| Compound | Space group | System | Theory | Remark | Result |
|---|---|---|---|---|---|
| Si with an Al0.5Ta0.5O1.22N0.52 overlayer | - | - | ML-r2SCAN with hybrid band edges | a learned potential made the glass; this method failed a lab check | conduction-band offset ΔEc (Al0.5Ta0.5O1.22N0.52 relative to Si) 0.45 eV |
| Mg14CdSrO16 | P2_12_12_1, #19 | - | ML-r2SCANh | - | εs 12.5 |
| amorphous Si64B21Al15 oxide | - | - | ML-r2SCAN | a learned potential made the glass | zero-frequency dielectric constant 4.04 |
| Sc3Ge2Ga | Cmcm | (010) surface | ML-RPBE | - | E_ads(N) from RPBE -0.53 eV |